Estimates for ideal, clean interfaces

ML-r2SCAN+rVV10 run on C2/c GdNbO4(110)/P42/mmc PtS(101) finished: work of separation = 0.91 J/m²
ML-r2SCAN+rVV10 run on P-4m2 Ga2AsP(112) [zincblende (110)] on R-3c LaAlO3(01-12) finished: work of separation = 1.33 J/m²
ML-r2SCAN+rVV10 run on P6/mmm TiB2(0001)/I41/a CaWO4(001) (remark: this method failed a lab check: work of separation) finished: work of separation = 2.56 J/m²
ML-r2SCAN+rVV10 run on I4/mcm Co2B(101) on I4/mmm Mn2Au(110) finished: work of separation = 3.16 J/m²